Estimated by a model fitted to DFT

WN(0001) grown on HoHg(110); ML-estimated r2SCAN+rVV10; work of separation 4.13 J/m²
PaAs2(001) grown on AgScO2(01-12); ML-estimated r2SCAN+rVV10 (remark: this method failed a lab check: work of separation); work of separation 1.48 J/m²
PdHg(111) grown on Sr2TiO4(001); ML-estimated r2SCAN+rVV10 (remark: this method failed a lab check: work of separation); work of separation 1.04 J/m²
Ni3Ge(110) grown on Bi4Si3O12(100); ML-estimated r2SCAN+rVV10 (remark: this method failed a lab check: work of separation); work of separation 1.61 J/m²
Ni3Se2(10-11) grown on NdTe(100); ML-estimated r2SCAN+rVV10; work of separation 1.29 J/m²
BaGeO3(001) grown on PdF4(010); ML-estimated r2SCAN+rVV10; work of separation 1.38 J/m²
V(100) grown on Mg(0001); ML-estimated r2SCAN+rVV10; work of separation 2.3 J/m²
MgAu(100) grown on TaSb2(20-1); ML-estimated r2SCAN+rVV10; work of separation 1.72 J/m²
P-6m2 MoP(0001) on P-4m2 AlInP2(001) [zincblende (100)]; ML-estimated r2SCAN+rVV10 (remark: this method failed a lab check: work of separation); work of separation 3.4 J/m²
V3B2(201) grown on ScPt3(110); ML-estimated r2SCAN+rVV10; work of separation 5 J/m²
Pd2B(101) grown on CaZrO3(100); ML-estimated r2SCAN+rVV10 (remark: this method failed a lab check: work of separation); work of separation 1.29 J/m²
P63/mmc Zr(10-10) on Cmc21 Ag2GeS3(100); ML-estimated r2SCAN+rVV10 (remark: this method failed a lab check: work of separation); work of separation 2.84 J/m²
Pt3Ge2(100) grown on Ir(110); ML-estimated r2SCAN+rVV10; work of separation 4.16 J/m²
NiAl(110) grown on ThRh3(110); ML-estimated r2SCAN+rVV10; work of separation 4.29 J/m²
F-43m InSb(100) on Immm RbO(011); ML-estimated r2SCAN+rVV10; work of separation 0.34 J/m²
YNi2(100) grown on GaAs(100); ML-estimated r2SCAN+rVV10 (remark: this method failed a lab check: work of separation); work of separation 2.64 J/m²
Ta3B2(111) grown on Co2MnSi(111); ML-estimated r2SCAN+rVV10; work of separation 4.81 J/m²
TiO2(110) (rutile type)–Pb(001) interface; ML-estimated r2SCAN+rVV10 (remark: this method failed a lab check: a work of adhesion's change between two substrates); work of separation 0.71 J/m²
SrCl2(111) grown on MgO2H2(0001); ML-estimated r2SCAN+rVV10; work of separation 0.19 J/m²
MgAl2C2(0001) grown on PbS(100); ML-estimated r2SCAN+rVV10; work of separation 0.83 J/m²
I-42d ZnSnP2(110) on Pnma SrSnO3(001); ML-estimated r2SCAN+rVV10; work of separation 1.39 J/m²
ZrH2(101) grown on GdTaO4(001); ML-estimated r2SCAN+rVV10 (remark: this method failed a lab check: work of separation); work of separation 1.35 J/m²
Pbca ZnAs(100) on R-3c LaAlO3(10-14); ML-estimated r2SCAN+rVV10; work of separation 0.72 J/m²
Fd-3m LaNi2(100) on Fm-3m Ag(100); ML-estimated r2SCAN+rVV10; work of separation 2.14 J/m²